At the ML-DFT-r2SCAN level, Sr2LuSbO6 (Pbcn) shows a mean electron effective mass of 0.45 m_e.

At the ML-r2SCAN+rVV10 level, K2CdTiSe4 (I-42m) shows a mean electron effective mass of 1.83 m_e.

According to ML-DFT-r2SCAN, La2SiON2Cl2 (I-4) has a mean electron effective mass of 4.2 m_e.

According to ML-DFT-r2SCAN, Ba5Y3Ru2F25 (C2/c) has a mean electron effective mass of 35 m_e.

According to ML-r2SCAN+rVV10, C8H5ClN2O6 (P-1) has a mean electron effective mass of 7.0 m_e.

According to ML-DFT-r2SCAN, Sr4VO6 (R-3c) has a mean electron effective mass of 5.6 m_e.

According to ML-r2SCAN+rVV10, K3GaTe3 (C2/m) has a mean electron effective mass of 0.76 m_e.

At the ML-DFT-r2SCAN level, Be3GePN5 (P-4) shows a mean electron effective mass of 0.50 m_e.